ML estimates for known or invented materials.

| Compound | Space group | Case | Functional | Formation energy [eV] |
|---|---|---|---|---|
| tetragonal Pd5Pt5Cu2 | I4mm | V_Pt^{×}, Pt-rich limit | ML-r²SCAN | 1.0 |
| PbPd3S4 | Pm-3n | neutral S vacancy, S-rich | ML-r²SCAN | 2.2 |
| Zn3Ga7 | Im-3m | neutral Zn vacancy, Zn-rich | ML-r²SCAN | 0.0 |
| monoclinic Li2AgBi3Se6 | C2/m | V_Se^{×}, Se-rich limit | ML-r²SCAN | 1.8 |
| cubic Al2Cr12FeIr | Pm-3 | V_Cr^{×}, Cr-rich limit | ML-r²SCAN | 1.6 |
| monoclinic CsUO2(VO3)3 | C2/m | Vac_O^{×}, O-rich limit | ML-r²SCAN | 2.7 |
| monoclinic Sr2Cu8Mo3O11 | P2_1 | V_O^{×}, O-rich limit | ML-r²SCAN | 4.2 |
| orthorhombic Co4IrOs4Pt2 | Pmma | V_Co^{×}, Co-rich limit | ML-r²SCAN | 1.8 |